N12 Sc2 Ta5 W1 (Amm2, No. 38) by ML-r2SCAN → G 136 GPa
trigonal CaMg₂Sb₂(0001) on orthorhombic Ag₂BaSnS₄(100), lattice match 2 by ML-r²SCAN+rVV10 with HSE06 band edges → valence-band offset (film minus the substrate) 0.68 eV
Cl9 Ta1 Te1 (P1̄, No. 2) by ML-r²SCAN+rVV10 (remark: without LO-TO splitting) → highest optical phonon frequency at Γ 388 cm^-1
(110)-oriented Sn1 Te4 Tl2 Zn1 surface (I4̄2m, No. 121) by ML-r2SCAN → E_vac − E_VBM 4.55 eV
amorphous In₄As₄₇Se₄₉ (at.%) by ML-r²SCAN+rVV10 (remark: a learned potential made the glass) → Young's modulus 17.9 GPa
Co2 F5 (P1̄, No. 2), 300 K by ML-r²SCAN+U → phonon thermal conductivity of the isotopically pure crystal 4.5 W/mK
MoTeSe homobilayer by ML-r²SCAN+rVV10 (remark: this method failed a lab check) → W_sep 0.342 J/m^2
Bi1 Co6 S1 Se16 (R3̄, No. 148) by ML-r2SCAN → ΔHf -0.26 eV per atom
(0001)-oriented Ca1 Ge11 Hf7 N3 surface (P6̄m2, No. 187) by ML-r2SCAN → work function 3.41 eV
Pt3Sn(111) on Nb2O5(111) (B-type pentoxide structure) by ML-r²SCAN+rVV10 with HSE06 band edges → Schottky barrier to the conduction band 0.87 eV
amorphous Hf₀.₈₄Zr₀.₀₈La₀.₀₈O₀.₉₄N₀.₆₈ by ML-r²SCAN+rVV10 (remark: a learned potential made the glass) → volumetric mass density 9.31 g cm⁻³
(010)-oriented Eu2 O4 Sr1 surface (Pbam, No. 55) by ML-r2SCAN → E_vac − E_VBM 3.70 eV
(0001)-oriented Ba1 Cl1 In1 O6 surface (P312, No. 149) by ML-r2SCAN → E_vac − E_VBM 4.25 eV
TiSn7O16 (Immm) by ML-HSE06 → static εr 14.6
monolayer ZrSe2 on Ag(100) by ML-r²SCAN+rVV10 → unrelaxed work of adhesion 0.85 J/m^2
Mg2 Ni4 Y3 (Amm2, No. 38) by ML-r²SCAN+rVV10 → bulk modulus 81 GPa
Ga8Ag2SnSe17 (C2/c) by ML-r2SCAN → bulk modulus 26.5 GPa
F2 Mg4 Ni8 Si7 (C2/m, No. 12) by ML-HSE06 → predicted E_gap 0.00 eV
orthorhombic barium magnesium fluoride (010) on orthorhombic beryllium silicon nitride (010) by ML-r²SCAN+rVV10 with HSE06 band edges → valence-band offset (film minus the substrate) -4.17 eV
InAl(FeO3)2 (P-1) by ML-r²SCAN, quasi-harmonic to first order → mean linear thermal expansion coefficient at 300 K from r2SCAN 5.7 ppm/K
Bi2 K6 O1 (Amm2, No. 38) by ML-r²SCAN+U → orientation-averaged linear expansion coefficient α(300 K) 30.5 ppm/K
BaNiAlSi2 (Pnma) by ML-r2SCAN → predicted E_gap 0.00 eV
amorphous Ga₂₃Sb₄Te₅₅Se₁₈ (at.%) by ML-r²SCAN+D3 (remark: a learned potential made the glass) → ΔEf -0.19 eV per atom
Au2 O4 Pd1 (P4/ncc, No. 130) by ML-r2SCAN → predicted E_gap 0.00 eV
SrZnAl2O5 (I-42m) by ML-PBE0 (remark: without LO-TO splitting) → highest optical phonon frequency at Γ 867 cm^-1
(011̄5)-oriented Ag1 Cl6 Eu1 K2 surface (R3̄m, No. 166) by ML-r²SCAN+rVV10 → work function 6.00 eV
film of orthorhombic Ru₂Si(001) on face-centered cubic rhodium(111) by ML-r²SCAN+rVV10 (remark: this method failed a lab check) → ideal work of separation 4.80 J/m^2
InGaSb (50% In)/AlAsSb (56.25% Sb) grown on In₀.₈₇₅Al₀.₁₂₅As(001) by ML-HSE06 + spin-orbit coupling (remark: this method failed a lab check) → conduction-band offset (second layer minus the first layer) 0.22 eV
As2 Cs1 Li4 Na1 (P1̄, No. 2) by ML-r²SCAN and r²SCAN+rVV10 → static εr 12.1
amorphous (ZnO)₀.₆₂₇(In₂O₃)₀.₁₈₃(ZrO₂)₀.₁₈₉ by ML-r²SCAN+rVV10 (remark: a learned potential made the glass) → volumetric mass density 6.01 g cm⁻³
Cu1 Fe4 Ge1 Rh2 (P4̄m2, No. 115) by ML-r2SCAN → ΔHf -0.16 eV per atom
Au2P2S6 (C2/m), (001) surface by an ML model of the study of adsorption in HSE06+D4 (starting from r²SCAN's structures) → energy of adsorption of hydrogen from D4-corrected HSE06 0.66 eV